compound; space group; system; functional; defect formation energy [eV]
Mg15CdZn8Se16S8; P1; neutral Zn vacancy, Zn-rich; ML-r²SCAN; 3.84
SrMo2O5; Cccm; neutral O-site vacancy (VO), O-rich; ML-r²SCAN; 4.82
MnSi4Zn5; P4/m; neutral Mn-site vacancy (VMn), Mn-rich; ML-r²SCAN; 1.16
La21Mn8C12In7; Fm-3m; neutral C-site vacancy (VC), C-rich; ML-r²SCAN; 1.13
Ta2ZnAgPd4; R-3m; neutral Ag vacancy, Ag-rich; ML-r²SCAN; 0.72
ZrBi2; Pnnm; neutral Zr-site vacancy (VZr), Zr-rich; ML-r²SCAN; 1.74
Sr4Cu2Zn3; C2/m; neutral Cu vacancy, Cu-rich; ML-r²SCAN; 0.43
YCu2O4; I41/a; neutral Cu-site vacancy (VCu), Cu-rich; ML-r²SCAN; 3.55
Ra2VN3; C2/c; neutral N-site vacancy (v_N), N-rich; ML-r²SCAN; 3.23
Cs2SiSe3; P-1; neutral Se-site vacancy (VSe), Se-rich; ML-r2SCAN+rVV10; 2.31
KBiTe2; R-3m; neutral Te-site vacancy (VTe), Te-rich; ML-r²SCAN; 2.29
Sr7Pd5Pt12; P-43m; neutral Pd-site vacancy (VPd), Pd-rich; ML-r²SCAN; 0.32
LaThSe2; P4/mmm; neutral Th vacancy, Th-rich; ML-r²SCAN; 0.78
Ta4Co2Si; Fd-3m; neutral Ta-site vacancy (VTa), Ta-rich; ML-r²SCAN; 2.55
MgSiO2; P42/mmc; neutral Si-site vacancy (VSi), Si-rich; ML-r²SCAN; 0.97
Al10Co12Ni8P5C5; I4/mmm; neutral P-site vacancy (VP), P-rich; ML-r²SCAN; 2.31
KCoGa6; P4/mmm; neutral Ga-site vacancy (VGa), Ga-rich; ML-r²SCAN; 0.99
Fe3Ir7; C2/m; neutral Fe vacancy, Fe-rich; ML-r²SCAN; 2.19
Ba2Cr2Cu3O11; Cmmm; neutral Ba vacancy, Ba-rich; ML-r²SCAN; 9.43
LaYRuCu; P4/nmm; neutral La-site vacancy (VLa), La-rich; ML-r²SCAN; 2.34
BaSrRu2Ge2; P4mm; neutral Sr-site vacancy (VSr), Sr-rich; ML-r²SCAN; 2.92
KNi4O8; P42/mcm; neutral O-site vacancy (VO), O-rich; ML-r2SCAN+U; 0.83
BiO; P-3m1; neutral O-site vacancy (VO), O-rich; ML-r2SCAN+rVV10; 2.69
NdCuAg; C2/m; neutral Cu-site vacancy (VCu), Cu-rich; ML-r²SCAN; 0.62